Estimates, from a fitted model

Columns: ML-estimated lattice part of the thermal conductivity [W/(m K)]; ML-estimated average atomic volume [Å³ per atom]; ML-estimated thermal conductivity [W/(m K)]; ML-estimated Debye temperature [K]
Sc0.92Fe22.08O6 (space group Fm-3m, no. 225) | 6.8 11.5 10.4 355
Cu2Hg2Sn | 1.2 18.5 41.0 183
Zr3Pd4As4 | 3.7 17.2 2.75 282
Ta0.81Co0.9Ni0.1Sb | 2.5 17.4 2.68 315
HfSbYb (space group I4/mmm, no. 139) | 4.7 24 9.0 193
Nd0.96Fe3.84Co0.16Sb11.94 | 1.2 22 1.48 300
Ba2BeSb2 | 1.2 34 1.25 195
Ca0.686Sr0.294Fe4Sb12.08 | 1.5 23 1.70 291
As2CaSr2 (space group P-3m1, no. 164) | 1.8 31 1.99 239
Cu0.08Ag0.92InTe2 (space group I-42d, no. 122) | 1.2 33 1.43 160
AuHfSn | 4.1 20 12.4 241
BaCaS4Ti | 1.2 25 1.02 260
Cu0.65Ga0.615Ge0.375S1.84Se0.16 (space group I-42d, no. 122) | 4.6 19.8 2.06 329
NiSi3W3 | 8.0 13.5 11.2 443
NbPdRh2 | 13 14.6 43.7 404
Eu0.96Os0.6Fe3.4Sb11.94 (space group Im-3) | 1.5 23 1.53 274
MgNi2Sb2Zr (space group F-43m, no. 216) | 3.5 18.5 3.39 344
Mn2Sb0.99Ge0.01 | 2.6 18.0 4.90 221
Ta0.81CoSb0.95As0.05 | 3.0 17.5 3.65 335
Sn2TeRu | 2.4 23 13.3 234
AsNaNi | 2.9 18.2 9.1 257
MgS0.83O0.17 | 7.3 16.4 5.2 536
Ge0.3Sn0.7Bi2Te4 (space group R-3m) | 0.43 32 0.65 153
Nd2S2Se5Ti2 | 1.3 23 0.77 252
AlMoRh2 | 11 14.0 30.3 424
ordered LiGa0.5In0.5Te2 | 3.0 30 2.78 185
Ba0.92Fe4Sb11.7992As0.2408 | 1.8 23 1.78 294
Se5Tb3 | 1.9 24 1.39 244
CoInO2 | 14 12.1 12.7 369
Ag3DySb2 | 1.0 22 10.7 192
Cd0.92Zn0.08SnAs2 | 4.9 28 4.66 233
GeIn3K0.04Sb0.96Te7 | 0.57 33 0.467 159